Rough figures, taken from calculations and perturbed at random.

When CaMg2Bi2(0001) [P-3m1] on a ZnAl2O4(100) [Fd-3m] substrate is treated with approximate r2SCAN+rVV10 with HSE06 band edges, the valence band lineup (film measured from the substrate) is about 4.31 eV.
Our approximate r²SCAN estimate of the ΔEm for 3D migration for vacancy-assisted diffusion of substitutional Pd on Rh sites in Rh (elemental rhodium) is about 2.01 eV.
Approximate PBE0 predicts the pairing energy (> 0 is attractive) for (Mg_{Hf}-V_{O})′ formed from Mg_{Hf}′′ + V_{O}^{•} for a pair made of Hf-site Mg and an O vacancy in monoclinic hafnium(IV) oxide to be 0.93 eV.
For a system consisting of Pb in place of Ge or Si at the interface of Ge on Si(110) (1.59×10¹⁴ per cm²), the approximate r²SCAN segregation energy relative to bulk germanium is 0.0 eV.
